compound, theory, remark, n-type barrier height [eV]
Cmcm CaAg(111) on R-3c Ga2O3(0001), ML-r2SCAN+rVV10 with HSE06 band edges, this method failed a lab check, 0.4
"Ag(100) (Fm-3m)/Ba2ZnAs2(010) (Ibam), fit 2", ML-r2SCAN+rVV10 with HSE06 band edges, this method failed a lab check, 0.4
CoSi(110) (P213)/AlN(10-10) (P63mc), ML-r2SCAN+rVV10 with HSE06 band edges, this method failed a lab check, 2.7
Pm-3m TiRu(100) on R-3m AgScO2(01-12), ML-r2SCAN+rVV10 with HSE06 band edges, this method failed a lab check, 0.9
P-62m TaN(10-10) on Pnma SrCaSn(001), ML-r2SCAN+rVV10 with HSE06 band edges, this method failed a lab check, 0.5
TaO2(100) (P42/mnm)/Ag3PS4(010) (Pmn21), ML-r2SCAN+rVV10 with HSE06 band edges, this method failed a lab check, 0.9
CuS(0001) (P63/mmc)/CdUO4(010) (Cmmm), ML-r2SCAN+rVV10 with HSE06 band edges, this method failed a lab check, 0.7
P4/nmm ZrSiSe(001) on P2/c InTaO4(010), ML-r2SCAN+rVV10 with HSE06 band edges, this method failed a lab check, 2.3
NbN(10-11) (P-6m2)/CaTa4O11(11-20) (P6322), ML-r2SCAN+rVV10 with HSE06 band edges, this method failed a lab check, 0.8
"Pm-3m ScPt3(110) on R-3c Al2O3(0001), fit 3", ML-r2SCAN+rVV10 with HSE06 band edges, this method failed a lab check, 4.6
Pmmn Ag3Sn(001) on Fm-3m AgBr(111), ML-r2SCAN+rVV10 with HSE06 band edges, this method failed a lab check, 1.0
NbPd3(001) (I4/mmm)/CaSO4(010) (Cmcm), ML-r2SCAN+rVV10 with HSE06 band edges, this method failed a lab check, 2.9
CoSi(111) (P213)/Sb2TeSe2(0001) (R3m), ML-r2SCAN+rVV10 with HSE06 band edges, this method failed a lab check, -0.1
Nb5N6(10-10) (P63/mcm)/TaBO4(110) (I41/amd), ML-r2SCAN+rVV10 with HSE06 band edges, this method failed a lab check, 0.9
TiN(100) (Fm-3m)/RuGa2(001) (Fddd), ML-r2SCAN+rVV10 with HSE06 band edges, this method failed a lab check, 0.8
PtCoO2(0001) (R-3m)/BaCO3(100) (Pnma), ML-r2SCAN+rVV10 with HSE06 band edges, this method failed a lab check, 2.9
Zn(0001) (P63/mmc)/MgAl2C2(0001) (P-3m1), ML-r2SCAN+rVV10 with HSE06 band edges, this method failed a lab check, 1.6
CuAu3(110) (Pm-3m)/BaMg2As2(0001) (P-3m1), ML-r2SCAN+rVV10 with HSE06 band edges, this method failed a lab check, 0.7
Pt5Se4(001) (P21/c)/Ba2ZnN2(110) (I4/mmm), ML-r2SCAN+rVV10 with HSE06 band edges, this method failed a lab check, 0.5
Mg(0001) (P63/mmc)/SrSnO3(010) (Pnma), ML-r2SCAN+rVV10 with HSE06 band edges, this method failed a lab check, -0.3
Fm-3m Co2FeAl(110) on P63/mmc AgCoO2(0001), ML-r2SCAN+rVV10 with HSE06 band edges, this method failed a lab check, 1.6
"ZrRh3(111) (Pm-3m)/C(111) (Fd-3m), fit 2", ML-r2SCAN+rVV10 with HSE06 band edges, this method failed a lab check, 4.4
ZrAl3(001) (I4/mmm)/GeS(100) (Pnma), ML-r2SCAN+rVV10 with HSE06 band edges, this method failed a lab check, 0.7
YGe(010) (Cmcm)/MnTiO3(0001) (R-3), ML-r2SCAN+rVV10 with HSE06 band edges, this method failed a lab check, 0.6